Rough figures, taken from calculations and perturbed at random

approximate HSE predicts that Ga on Si's site next to interstitial F in 4H-SiC in P63mc (remark: at or just beyond a band edge in HSE06) has a (+1/0) thermodynamic transition level above the valence band edge of -0.37 eV.
approximate HSE predicts that the Mg_Zr-Ti_Zr associate in monoclinic zirconia in P21/c (remark: the host may rearrange around Mg_Zr–Ti_Zr(+2); the host may rearrange around Mg_Zr–Ti_Zr(+1)) has a (+2/+1) thermodynamic transition level above the valence band edge of 0.15 eV.
approximate r²SCAN gives Mo migration by the vacancy mechanism in Pt in Fm-3m (fcc, on Pt's site, paired with a vacancy of Pt) a three-dimensional migration energy of 3.26 eV.
approximate HSE predicts that the N_O-F_i associate in m-hafnium oxide (remark: N_O–F_i(+4) can rearrange into a lower defect; the host may rearrange around N_O–F_i(+4); N_O–F_i can rearrange into a lower defect; the host may rearrange around F_i(0); F_i can rearrange into a lower defect) has an E_bind for N_O^+4 + F_i^0 → (N_O-F_i)^+4 (isolated defects minus complex) of 2.49 eV.